Approximate values: calculated results with some random noise added.

System: Nb-vacancy-assisted migration of Nb-site Ge in niobium metal; functional: approximate DFT-r2SCAN; E_form(vacancy): about 2.5 eV.
Q: What is the approximate HSE06 (Ansatz, unrelaxed, k points: 2) ΦBn shift for the P-doped a-Ti₀.₅₀(Si,Ge)0.50/Si₀.₅Ge₀.₅ interface (sample 4, dopant on Si site 1 in layer 1, coordination 2 Ti + 1 Ge + 3 Si)? A: about -0.1 eV.
Note that the approximate r²SCAN+rVV10 with HSE06 band edges valence-band edge of CaI₂ above that of InGaP₂ for the trigonal calcium iodide (0001)/tetragonal InGaP₂ (100) [zincblende (110)] heterojunction is about -1.94 eV.
Entry for the As_N-F_N complex in gallium(III) nitride: approximate DFT-r2SCAN (2+/0) CTL above the VBM = 1.75 eV.
Method: approximate DFT-r2SCAN; property: migration barrier for 3D percolation; structure: O interstitial migration in zinc telluride (q=0); value: 0.8 eV.
Applied to Al on Si's site next to C on O's site in α-quartz SiO2 (P3221) (remark: Al_Si–C_O(-1) is lower with its parts further apart; Al_Si–C_O(-3) has rearranged away from the named sites; Al_Si–C_O(-3) may not be converged), approximate DFT-HSE06 gives the (−/3−) CTL below the CBM as about 2.11 eV.
In approximate DFT-HSE06, the relative energy when substituting for N in the first In₀.₂₅Ga₀.₇₅N atomic layer (main interface site = 0) associated with P_N at the In₀.₂₅Ga₀.₇₅N/GaN(0001) interface (2.85×10¹⁴ cm⁻²) is -0.08 eV.
This section concerns La on Hf's site next to interstitial F in monoclinic HfO2 (P21/c) (remark: the host may rearrange around La_Hf–F_i(0)), whose metastable (0/−) CTL above the VBM in approximate DFT-r2SCAN is about 1.30 eV.
The approximate r²SCAN with HSE06 band edges result for the electron barrier height of TiRu on H-terminated diamond(001) (remark: this method failed its lab check) is about 5.19 eV.
The energy with respect to the main interfacial site when replacing Ge in the germanium interior that approximate DFT-r2SCAN assigns to S incorporated on Ge or Si sites at the boundary between the Ge layer and the underlying Si(111) (1.95×10¹⁴ cm⁻²) is 0.50 eV.
Within approximate PBE0, the pairing energy ((V_Al-Hᵢ) (q = 0) from V_Al (q = -1) + Hᵢ (q = +1), positive if bound) for a vacancy of Al next to interstitial H in alpha-Al2O3 (R-3c) (remark: v_Al can rearrange into a lower defect) comes to 2.60 eV.
Estimated pairing energy (neutral pair from neutral constituents, positive if bound) for the N_O-Hᵢ complex in m-zirconium dioxide (approximate DFT-HSE06): 4.10 eV.
For the pairing energy (neutral pair from neutral constituents, positive if bound) for Ba on Hf's site next to interstitial F in monoclinic HfO2 (P21/c) (remark: Ba_Hf–F_i can rearrange into a lower defect; the host may rearrange around Ba_Hf(0); the host may rearrange around F_i(0); F_i can rearrange into a lower defect), the approximate DFT-HSE06 value is about 1.39 eV.
Our approximate DFT-r2SCAN estimate of the three-dimensional diffusion barrier (upper limit) for vanadium interstitial migration in rhombohedral LAO (R3̄c, #167, q=+2, unpaired electrons: 3) is 1.10 eV.
